These calculated values have been blurred a little, so none is exact.

For Ga migration by the interstitial mechanism in YF3 (Pnma, orthorhombic, charge +1), we find the approximate DFT (r2SCAN) 3D migration energy E$_m$ (upper bound) to be about 1.4 eV.
The approximate hybrid DFT (HSE06) functional places the E$_{bind}$ (neutral defects, positive = bound) for Te on As's site next to Te on As's site in CuAu-I ordered InGaAs2 (P-4m2, an ordered alloy) at -0.21 eV.
The transition level ε(2+/+) measured down from the CBM obtained with approximate hybrid DFT (HSE06) for La on Hf's site next to Ta on Hf's site in HfZrO4 (Pc, an ordered alloy) (remark: the host may rearrange around La_Hf–Ta_Hf(+2)) is about 5.7 eV.
With the approximate r2SCAN with HSE06 band edges functional, the Schottky barrier Φ$_p$ for crystalline Zr3TaN4 on amorphous Al2O3 (remark: a learned potential made the glass; doubtful) works out to about 3.1 eV.
The approximate hybrid DFT (HSE06) functional places the E$_{bind}$ ((V$_{\mathrm{La}}$–V$_{\mathrm{O}}$)$^{3-}$ formed from V$_{\mathrm{La}}^{3-}$ + V$_{\mathrm{O}}^{0}$, positive = bound) for an oxygen–lanthanum divacancy in rhombohedral lanthanum aluminum oxide at about -0.19 eV.
Going by approximate DFT (r2SCAN), the transition level ε(+/0) measured from the VBM for a defect pair of an Y vacancy and N on the O site in cubic yttrium(III) oxide (Ia$\bar{3}$) should be about 2.03 eV.
The approximate PBE0 data give the transition level ε(0/−) measured from the VBM for a defect pair of O on the N site and O on the N site in h-boron nitride (P6$_3$/mmc) as about 5.36 eV.
For Ge-vacancy-assisted migration of Ge-site Si in germanium oxide (GeO$_2$) (P4$_2$/mnm, rutile, q=-4), the 3D migration energy E$_m$ (upper bound) expected from approximate DFT (r2SCAN) is about 2.9 eV.
Evaluating the ΔE$_m$ ([1 $\bar{1}$ $\bar{1}$] direction) for O-vacancy-assisted migration of O-site N in yttrium aluminum garnet (Y$_3$Al$_5$O$_{12}$) (Ia$\bar{3}$d, garnet, q=-1) (remark: At the highest saddle the closed shell isn't the lowest electronic state) with approximate hybrid DFT (HSE06) gives 3.57 eV.
For a defect pair of F on the O site and F on the O site in alpha-quartz germanium oxide (P3$_1$21), the metastable transition level ε(+/0) measured down from the CBM at the approximate hybrid DFT (HSE06) level of theory is about 2.87 eV.
[approximate DFT (r2SCAN)] The 3D migration energy E$_m$ (upper bound) for P migration by the vacancy mechanism in SiC (P63mc, 4H, on Si's site, paired with a vacancy of Si, charge -2, unpaired electrons: 1) is about 4.43 eV.
The segregation energy relative to the bulk that approximate HSE06 (VASP, unrelaxed) assigns to Si$_{0.5}$Ge$_{0.5}$ contacted by amorphous Ti$_{0.50}$(Si,Ge)0.50 (wide sample 3) with the Si atom at site 3 of plane 5 (first neighbours: 1 Ge, 3 Si) replaced by S is about -0.59 eV.
The short answer is that the approximate hybrid DFT (HSE06) metastable transition level ε(−/2−) measured from the VBM for a defect pair of Ta on the Hf site and N on the O site in hafnium dioxide (HfO$_2$) (Pca2$_1$) is 5.2 eV.
For Cu_i at the GaAs/Ge(110) heterointerface (1.46×10¹⁴/cm²) (remark: another sort of site lies lower), the approximate DFT (r2SCAN) energy change on moving the impurity from bulk germanium to the interface is about 0.0 eV.
The approximate DFT (r2SCAN) prediction for the energy change on moving the impurity from bulk silicon to the interface of Te substituting for Ge or Si at the Si/Si$_{0.75}$Ge$_{0.25}$(001) interface (1.66×10¹⁴/cm²) (remark: the alloy is an ordered stand-in) is 0.0 eV.
